ML-r2SCAN meta-GGA gives Ag3Sb [P63/mmc, No. 194] an imaginary part of the interband dielectric function at 1 eV of 29.9. ML-r2SCAN meta-GGA gives Y2Ge3N4 [P21, No. 4] a frequency of the uppermost LO branch as q → 0 of 776 cm⁻¹. ML-r2SCAN meta-GGA predicts that Li9Mn9S16 [P-42m, No. 111] has an imaginary part of the interband dielectric function at 1.5 eV of 0.93. ML-r2SCAN meta-GGA gives ScSn2Au [P4/mmm] a bulk modulus of 82 GPa. ML-r2SCAN meta-GGA predicts that HfOs8Nb7C16 [P-1, No. 2] has a density of states at the Fermi level of 0.350 per eV per atom. ML-r2SCAN meta-GGA gives LiRuSn4 [I4/mcm, No. 140] a transverse sound velocity of 2.58 km s⁻¹. ML-r2SCAN meta-GGA gives Mg10Ag3Pt2Au9 [Immm, No. 71] an imaginary part of the interband dielectric function at 3 eV of 5.68. ML-r2SCAN meta-GGA gives Pb10Fe7O3 [P-6m2, No. 187] a stiffness matrix element C12 of 46 GPa.